Surrogate-model predictions

formula	space group	case	functional	remark	result
2H-WSe2	-	hafnium-for-tungsten substitution adjacent to a chlorine-for-selenium substitution	ML-HSE	shallow levels aren't counted	E(−/0) - E_VBM 0.18 eV
beta-Si3N4	-	beryllium interstitial defect adjacent to a carbon-for-silicon substitution	estimated HSE	shallow levels aren't counted	E(2−/0) - E_VBM 4.33 eV
4H-SiC	P63mc	B on Si's site next to Mg on Si's site	ML-HSE	shallow levels aren't counted	E(−/0) - E_VBM 0.7 eV
corundum (Al2O3)	-	lithium interstitial defect adjacent to a vacant oxygen site	ML-predicted HSE	shallow levels aren't counted	E(0/+) - E_VBM 6.48 eV
m-ZrO2	-	carbon-for-oxygen substitution adjacent to a silver-for-zirconium substitution	estimated HSE	shallow levels aren't counted	E(2−/−) - E_VBM 3.74 eV
zincblende SiGe	-	vacant silicon site adjacent to a tin-for-germanium substitution, ordered alloy phase	estimated HSE	shallow levels aren't counted	E(−/0) - E_VBM 0.44 eV
InGaZnO4	P2/m	zinc-on-indium antisite defect adjacent to a manganese-for-gallium substitution, ordered alloy phase	ML-estimated HSE	shallow levels aren't counted	E(−/0) - E_VBM 1.52 eV
ZrSiO4	I41/amd	Be on Zr's site next to interstitial C	estimated HSE	shallow levels aren't counted	E(2−/−) - E_VBM 4.8 eV